Estimated by a model fitted to DFT

1. Im-3m Fe(110) on F-43m GaAs(111)A: ML-predicted r2SCAN+rVV10 (remark: this method failed a lab check: work of separation) work of separation 2.48 J/m²
2. hexagonal WC(101̄1) on a trigonal CaI₂(0001) substrate: ML-predicted r2SCAN+rVV10 (remark: this method failed a lab check: work of separation) work of separation 0.43 J/m²